ML-r2SCAN+U+rVV10 predicts that Ta4ZnCoB2Se6 (space group Amm2) (remark: without LO-TO splitting) has a top zone-centre optical mode of 723 cm^-1.